Estimated by a model fitted to DFT

ML-estimated r2SCAN gives Ga atom at an interstitial site with charge +1 in ZrO2 (tetragonal) a migration barrier of 1.56 eV.